Task: estimate the ML-r²SCAN shifted to the HSE06 gap result for HfInMnSTe2 [Cmcm].
Answer: optical birefringence (λ → ∞) 0.41

Q: What does ML-r²SCAN+rVV10 shifted to the HSE06 gap give for ordered K0.5Na0.5ErGeS2O2 [P21/m]?
A: The optical birefringence (λ → ∞) is 0.126.

Task: estimate the ML-r²SCAN shifted to the HSE06 gap with spin–orbit coupling result for BiB2H17C14Cl4 [P-1].
Answer: optical birefringence (λ → ∞) 0.153

Q: What does ML-r²SCAN shifted to the HSE06 gap give for PbTcF6 [R-3]?
A: The optical birefringence (λ → ∞) is 0.0154.

Task: estimate the ML-r²SCAN shifted to the HSE06 gap result for Cs2F7Pa [Pc].
Answer: optical birefringence (λ → ∞) 0.0210

Task: estimate the ML-r²SCAN shifted to the HSE06 gap result for MoPbAgF6 [Cm].
Answer: optical birefringence (λ → ∞) 0.037

Task: estimate the ML-r²SCAN+U shifted to the HSE06 gap result for Fe7Si2O12 [C2/c].
Answer: optical birefringence (λ → ∞) 0.210

Task: estimate the ML-r²SCAN+rVV10 shifted to the HSE06 gap result for C9H8AgIn5O3S2 [P21].
Answer: optical birefringence (λ → ∞) 0.128